# Approximate values from a learned model for known or invented materials (not first-principles results)

With ML-r2SCAN+rVV10 with HSE06 band edges, we obtain for Pnma Pt3Ge2(100) on R-3m B(10-11) (remark: this method failed a lab check) an n-SBH of 1.79 eV.